Estimated by a model fitted to DFT

We ran ML-estimated r2SCAN+rVV10 on fcc Th(111) on orthorhombic Sr$_2$Si(100) (remark: this method failed a lab check: work of separation) and found that its interfacial work of separation is 1.02 J/m2.
We ran ML-estimated r2SCAN+rVV10 on WC-type MoP(0001) on tetragonal Bi$_2$O$_2$Se(101) (remark: this method failed a lab check: work of separation) and found that its interfacial work of separation is 3.23 J/m2.
We ran ML-estimated r2SCAN+rVV10 on hexagonal Be(10$\bar{1}$0) on cubic CoSi(110) and found that its interfacial work of separation is 2.93 J/m2.
When TiSi$_2$(010) (Fddd) on orthorhombic V$_6$Si$_5$(110) is calculated with ML-estimated r2SCAN+rVV10, the interfacial work of separation is 3.58 J/m2.
When sillenite Bi$_{12}$SiO$_{20}$(100) on tetragonal Ba$_2$OTe(001) is calculated with ML-estimated r2SCAN+rVV10, the interfacial work of separation is 0.64 J/m2.
When bcc W(110) on cubic ZrB$_{12}$(110) is calculated with ML-estimated r2SCAN+rVV10, the interfacial work of separation is 5.52 J/m2.
We ran ML-estimated r2SCAN+rVV10 on P63/mmc MnBi(10-10) on I41/amd Sn(100) and found that its interfacial work of separation is 0.96 J/m2.
When cubic Ir$_3$Ge$_7$(110) on cubic LuNiSb(110) is calculated with ML-estimated r2SCAN+rVV10 (remark: this method failed a lab check: work of separation), the interfacial work of separation is 2.47 J/m2.
We ran ML-estimated r2SCAN+rVV10 on R-3m Ba3P2O8(0001) on P-4m2 Ga2AsP(100) [zincblende (110)] and found that its interfacial work of separation is 0.34 J/m2.
When orthorhombic HfSi$_2$(010) on orthorhombic Sr$_2$Si(001) is calculated with ML-estimated r2SCAN+rVV10 (remark: this method failed a lab check: work of separation), the interfacial work of separation is 1.63 J/m2.
When orthorhombic P(010) on TiSi2-type RuAl$_2$(001) is calculated with ML-estimated r2SCAN+rVV10, the interfacial work of separation is 1.47 J/m2.
When γ′-Cu$_3$Al(021) on tetragonal CuMnAs(001) is calculated with ML-estimated r2SCAN+rVV10, the interfacial work of separation is 3.12 J/m2.
When TiSi$_2$(001) (Fddd) on cubic CsPbBr$_3$(100) is calculated with ML-estimated r2SCAN+rVV10 (remark: this method failed a lab check: work of separation), the interfacial work of separation is 1 J/m2.
We ran ML-estimated r2SCAN+rVV10 on cubic CoSi$_2$(111) on trigonal BaMg$_2$P$_2$(0001) (remark: this method failed a lab check: work of separation) and found that its interfacial work of separation is 1.37 J/m2.
When cubic ScPd$_3$(110) on orthorhombic BaPdS$_2$(110) is calculated with ML-estimated r2SCAN+rVV10 (remark: this method failed a lab check: work of separation), the interfacial work of separation is 1.67 J/m2.
When Na(110) on MoB2(01−12) (rhombohedral MoB2 structure) is calculated with ML-estimated r2SCAN+rVV10 (remark: this method has passed no lab check, and failed one on pairs that react), the interfacial work of separation is 1.63 J/m2.